Estimates, from a fitted model

# ML-estimated incompressibility [gigapascals]; ML-estimated Debye temperature [K]; ML-estimated volume per atom [Å³]; ML-estimated formation enthalpy [eV per atom]; ML-estimated hardness [GPa]
Eu0.9La2.1OsO7 | 140 370 13.94 -3.00 9
Ca3Al6HgMoSe16 | 35 210 25.4 -1.15 2.9
Zn2CoAgF7 | 90 340 12.36 -2.26 2.6
Zn2Co2Ge4O13 | 140 480 11.00 -1.80 8
Sr4Al4Ge5O20 | 120 510 12.35 -2.85 9
Mg0.46Fe0.54O | 150 600 9.94 -2.23 6.2
Fe2NiRh | 160 360 12.55 -0.12 1.9
H2SiO3 (space group C2/m, #12) | 29 480 10.01 -2.06 3.9
Sc2Co5RhB | 180 430 12.38 -0.49 8
Tb2SiO5 | 110 430 13.35 -3.71 7.7
SrRb3BeB3F16 | 24 250 14.65 -3.39 1.7
Ta0.7W0.3 | 230 290 17.36 -0.06 4.1
Zn2Y(CoO2)4 | 160 450 11.22 -1.87 7.4
Na3GdF6 | 49 360 13.92 -3.55 2.0
Br4P | 9 110 33.3 -0.44 0.61
cesium tellurate (Cs2TeO4) (space group I4/mmm, #139) | 24 180 22.7 -1.64 1.7
PRuO4 | 100 500 11.18 -1.83 12
iridium trioxide (IrO3) | 130 430 11.06 -0.60 11
CaFe4Bi12 | 61 160 25.6 -0.01 1.9
Mo3H6Pd2C10 | 55 350 10.69 0.15 5.8
In2Sb3Ga | 50 220 32.2 -0.16 3.1
Ca5Al2GeO10 | 120 570 12.70 -3.21 8
K24Si136 | 80 490 20.1 -0.09 6.3
Mn2O | 120 440 11.64 -1.16 7.1